# ML estimates for materials that may not exist (not simulated directly)

## monoclinic Hf2Sc2AsC3 (space group Pm, No. 6)
ML-r2SCAN meta-GGA results
optical dielectric constant (imaginary part, 633 nm): 13.5

## orthorhombic PuBrCl3 (space group Cmcm, No. 63)
ML-r2SCAN+rVV10 shifted to the HSE06 gap results
long-wavelength Δn: 0.230

## Ba2UTl3Se3S3 (space group Pc)
ML-r2SCAN and r2SCAN+rVV10 results
optical polarizability: 57.8 Å³ per formula unit

## Sr6Cr4S9O3 (space group P21)
ML-r2SCAN+U and HSE06 results
frequency of the strongest IR mode: 554 cm⁻¹

## monoclinic SrBeI4 (space group C2, No. 5)
ML-r2SCAN+rVV10 shifted to the HSE06 gap results
Vd: 25.4

## monoclinic La(HF)(AlF4)2F (space group P21/m, No. 11)
ML-r2SCAN shifted to the HSE06 gap results
589 nm birefringence: 0.0116

## trigonal Sc8V2Ga2OsPt6 (space group P-3m1, No. 164)
ML-r2SCAN meta-GGA results
energy width of the spin-wave spectrum: 114 meV

## tetragonal Cu3Ag4 (space group I4/mmm, No. 139)
ML-r2SCAN meta-GGA results
second-order elastic constant C66: 29.8 GPa

## SrY4 (space group C2/m)
ML-r2SCAN meta-GGA results
mean imaginary part of the interband dielectric function from 800 to 2500 nm: 30.4

## monoclinic Zn10InPd9 (space group C2/c, No. 15)
ML-r2SCAN meta-GGA results
rms band velocity at the Fermi level: 8.7 ×10⁵ m/s

## trigonal Mn6V10ZnPd4Ru3 (space group P3m1, No. 156)
ML-r2SCAN meta-GGA results
solar absorptance αs (opaque): 37.8 %

## Mg4TeSe2S (space group Pmm2), at 300 K
ML-r2SCAN+rVV10 results
κ_lat (c axis): 8.5 W m⁻¹ K⁻¹